Output of a DFT surrogate.

| Compound | Space group | System | Functional | Remark | (0/-) acceptor level above the valence band [eV] |
|---|---|---|---|---|---|
| Hf₂Pd₂GaSb | I-42d, No. 122 | germanium atom occupying an antimony lattice site | ML-r2SCAN with HSE06 band edges | further charges may be stable | 0.0 |
| GeSiO₄ | P3₁21, No. 152 | fluorine atom occupying an oxygen lattice site | ML-HSE06 hybrid DFT | further charges may be stable | 4.6 |